# Approximate values from a learned model for materials that may not exist (not calculations)

crystal	space group	case	theory	remark	result
KTaxSb1−xO3 (x = 0.5)–SrHfO3 heterointerface, strained to SrTiO3 (001)	-	-	an ML model of a dielectric-dependent hybrid with spin–orbit coupling	this method failed a lab check	conduction-band offset (SrHfO3 minus KTa0.5Sb0.5O3) 1.3 eV
orthorhombic K2MgSe2(010)	No. 72	-	ML-r2SCAN+rVV10	-	ionization energy 4.1 eV
triclinic PuTh7O16	No. 1	-	ML-DFT (r2SCAN)	-	high-frequency dielectric constant ε∞ (r2SCAN) 4.7
monoclinic Zr3VAg3Se13S3	No. 4	-	ML-r2SCAN+rVV10	-	effective hole mass 1.2 m₀
rhombohedral Y3N	No. 166	-	ML-DFT (r2SCAN)	-	bulk elastic modulus 64 GPa
cubic Rh	No. 225	isolated Te solute atom	ML-DFT (r2SCAN)	-	solution energy relative to the elemental solute 0.4 eV
In0.75Ga0.25As0.6875P0.3125–In0.375Al0.25Ga0.375As heterointerface, strained to InP (001)	-	-	ML-HSE06 with spin–orbit coupling	this method failed a lab check	conduction-band offset (In0.375Al0.25Ga0.375As minus In0.75Ga0.25As0.6875P0.3125) 0.3 eV
tetragonal YScZrO5	No. 99	absolute temperature 300 K	ML-DFT (r2SCAN)	-	monoisotopic lattice thermal conductivity 6 W m⁻¹ K⁻¹
crystalline Nb3TiN4 on top of a-HfO2, with 4.5 interfacial O atoms per nm²	-	-	ML-DFT (r2SCAN)	a learned potential made the glass	work per unit area to separate the interface without relaxation 4.4 J m⁻²
KRb3Ta18Nb6Se32	Pm-3m	(110) surface	an ML model of the study of adsorption in HSE06 (starting from r2SCAN's structures)	-	E_ads of CO (HSE06) -1.9 eV
monoclinic Y2Mg3ONSe3Br	No. 11	-	ML-hybrid DFT (HSE06)	-	estimated Eg 3.0 eV
CuCo2Se3	P-3m1	-	ML-r2SCAN+rVV10	-	shear modulus 38 GPa
Cs4BaCl6	Cmcm	-	ML-r2SCAN+rVV10	-	effective hole mass 7 m₀
monoclinic Sr4Ga2HfWO12	No. 11	-	ML-DFT (r2SCAN)	-	optical dielectric constant 4.3
InxGa1−xAs (x = 0.75)–AlAs1−xSbx (x = 0.625) heterointerface, strained to InP (001)	-	-	ML-HSE06 with spin–orbit coupling	this method failed a lab check	conduction-band offset (AlAs0.375Sb0.625 minus In0.75Ga0.25As) 1.0 eV
Ag(110)–ML HfS2 interface	-	-	ML-r2SCAN+rVV10 with HSE06 band edges	this method failed a lab check	n-SBH 0.2 eV